Rough figures, taken from calculations and perturbed at random

red copper oxide (space group No. 224), chlorine–chlorine complex (Cl_O–Cl_O) by approximate HSE06 -> complex binding energy (positive = bound) for Cl_O• + Cl_O• -> (Cl_O-Cl_O)•• 0.4 eV
2H-WSe2 (space group P63/mmc), O on Se's site next to interstitial H by approximate HSE06 -> complex binding energy (positive = bound) for neutral defects 0.31 eV
β-trisilicon tetranitride, vacancy–oxygen complex (Va_Si–Oᵢ) by approximate HSE06 (remark: v_Si–O_i(-2) can rearrange into a lower defect; v_Si–O_i can rearrange into a lower defect; v_Si can rearrange into a lower defect; the host may rearrange around O_i(-2)) -> complex binding energy (positive = bound) for E_F at midgap 0.67 eV
wurtzite GaN (space group P63mc), P on N's site next to Si on Ga's site by approximate HSE06 -> complex binding energy (positive = bound) for neutral defects -0.27 eV